Machine-learning estimates, not calculations

Crystal	Symmetry	System	Theory	Migration barrier [eV]
orthorhombic F3Y	Pnma, orthorhombic	Pt diffusing interstitially, orthorhombic, q=0	ML-predicted r²SCAN	1.19
orthorhombic HfO2	Pca2_1, orthorhombic	Fe diffusing interstitially, polar orthorhombic, q=+2	surrogate r²SCAN	2.64
cubic SeZn	F-43m, cubic	Si diffusing interstitially, zinc-blende, q=+1	ML-estimated HSE	0.71
hexagonal BeO	P6_3mc, hexagonal	Se diffusing interstitially, wurtzite, q=+2	surrogate r²SCAN	2.06
cubic O3Sc2	Ia-3, cubic	Zr diffusing interstitially, bixbyite, q=+2	ML-predicted r²SCAN	2.08
cubic GaP	F-43m, cubic	Be diffusing interstitially, zinc-blende, q=0	estimated HSE	0.84
cubic AlAs	F-43m, cubic	Si diffusing interstitially, zinc-blende, q=0	surrogate r²SCAN	0.84
cubic In2O3	Ia-3, cubic	vacancy-assisted diffusion of substitutional C on O sites, bixbyite, q=0	estimated r²SCAN	2.11
cubic Al5O12Y3	Ia-3d, cubic	N diffusing interstitially, garnet, q=+1	ML-predicted HSE	1.44
hexagonal CSi	P6_3mc, hexagonal	vacancy-assisted diffusion of substitutional Cl on Si sites, 4H, q=-1	ML-predicted r²SCAN	5.48
GaAs	F-43m	Ta migration by the interstitial mechanism, zinc-blende, charge +3	ML-estimated r²SCAN	1.79
cubic Ge	Fd-3m, cubic	Sn diffusing interstitially, diamond-cubic, q=+1	ML-r²SCAN	1.06
HfZrO4	Pc	Ta migration by the interstitial mechanism, ordered ferroelectric, charge +3	ML-HSE	2.4
rhombohedral LiO3Ta	R3c, rhombohedral	I diffusing interstitially, rhombohedral, q=+1	estimated r²SCAN	1.21
tetragonal O2Ti	I4_1/amd, tetragonal	Ru diffusing interstitially, anatase, q=+3	ML-HSE	1.47
cubic CdTe	F-43m, cubic	vanadium diffusing interstitially, zinc-blende, q=+2	ML-predicted HSE	1
cubic GaSb	F-43m, cubic	La diffusing interstitially, zinc-blende, q=+3	ML-r²SCAN	1.49
cubic NTi	Fm-3m, cubic	vacancy-assisted diffusion of substitutional Cl on Ti sites, rock-salt	estimated r²SCAN	3.63
orthorhombic Si2Ti	Fddd, orthorhombic	vacancy-assisted diffusion of substitutional Cl on Ti sites, C54	ML-estimated r²SCAN	3.78
monoclinic Al2O3	C2/m, monoclinic	S diffusing interstitially, θ-phase, q=+2	ML-estimated r²SCAN	0.68
C	Fd-3m	Au migration by the interstitial mechanism, diamond-cubic, charge 0	surrogate r²SCAN	5.13
tetragonal O2Zr	P4_2/nmc, tetragonal	Ni diffusing interstitially, tetragonal, q=0	surrogate r²SCAN	1.31
cubic Pt	Fm-3m, cubic	vacancy-assisted diffusion of substitutional Nb on Pt sites, fcc	ML-r²SCAN	1.43
Cu2O	Pn-3m	Mn migration by the interstitial mechanism, cuprite, charge +3	ML-r²SCAN	0.62